## lead titanate/silver niobate heterojunction, strained to Ba₀.₅Pb₀.₅TiO₃ (001)
an ML model of a dielectric-dependent hybrid + SOC results
remark: this method failed a lab check
barrier height for holes going from PbTiO₃ to AgNbO₃: 0.27 eV

## barium stannate/silver niobate heterojunction, strained to BaTi₀.₅Ge₀.₅O₃ (001)
an ML model of a dielectric-dependent hybrid + SOC results
remark: this method failed a lab check
barrier height for holes going from BaSnO₃ to AgNbO₃: -1.34 eV

## Cs₀.₅Ag₀.₅SbO₃/silver tantalate heterojunction, strained to Ba₀.₅Ca₀.₅Zr₀.₅Hf₀.₅O₃ (001)
an ML model of a dielectric-dependent hybrid + SOC results
remark: this method failed a lab check
barrier height for holes going from Cs₀.₅Ag₀.₅SbO₃ to AgTaO₃: -0.03 eV

## Sr₀.₅Pb₀.₅ZrO₃/bismuth indate heterojunction, strained to SrZr₀.₅Ti₀.₅O₃ (001)
an ML model of a dielectric-dependent hybrid + SOC results
remark: this method failed a lab check
barrier height for holes going from Sr₀.₅Pb₀.₅ZrO₃ to BiInO₃: 0.07 eV

## KNbO3/AgTaO3 on LaGaO3(001)
an ML model of a dielectric-dependent hybrid + SOC results
remark: this method failed a lab check
barrier height for holes going from KNbO₃ to AgTaO₃: -0.62 eV

## β-AlGaO₃/β-Ga₂O₃ heterojunction, strained to β-Ga₂O₃ (−201)
an ML model of a dielectric-dependent hybrid + SOC results
remark: this method failed a lab check
barrier height for holes going from β-AlGaO₃ to β-Ga₂O₃: -0.18 eV

## KNbO3/NaTa0.5Nb0.5O3 on Ba0.5Pb0.5Zr0.5Sn0.5O3(001)
an ML model of a dielectric-dependent hybrid + SOC results
remark: this method failed a lab check
barrier height for holes going from KNbO₃ to NaTa₀.₅Nb₀.₅O₃: 0.15 eV

## Ba₀.₅Pb₀.₅SnO₃/barium titanate heterojunction, strained to LaScO₃ (001)
an ML model of a dielectric-dependent hybrid + SOC results
remark: this method failed a lab check
barrier height for holes going from Ba₀.₅Pb₀.₅SnO₃ to BaTiO₃: -0.28 eV

## PbHfO3/PbTiO3 on AgNbO3(001)
an ML model of a dielectric-dependent hybrid + SOC results
remark: this method failed a lab check
barrier height for holes going from PbHfO₃ to PbTiO₃: -0.21 eV

## β-Al₀.₇₅In₀.₂₅GaO₃/β-Al₁.₅Ga₀.₅O₃ heterojunction, strained to β-Al₀.₇₅Ga₁.₂₅O₃ (−201)
an ML model of a dielectric-dependent hybrid + SOC results
remark: this method failed a lab check
barrier height for holes going from β-Al₀.₇₅In₀.₂₅GaO₃ to β-Al₁.₅Ga₀.₅O₃: 0.52 eV

## La₀.₅Y₀.₅ScO₃/sodium antimonate heterojunction, strained to CaZrO₃ (001)
an ML model of a dielectric-dependent hybrid + SOC results
remark: this method failed a lab check
barrier height for holes going from La₀.₅Y₀.₅ScO₃ to NaSbO₃: 0.58 eV

## calcium zirconate/strontium stannate heterojunction, strained to LaSc₀.₅Lu₀.₅O₃ (001)
an ML model of a dielectric-dependent hybrid + SOC results
remark: this method failed a lab check
barrier height for holes going from CaZrO₃ to SrSnO₃: 0.17 eV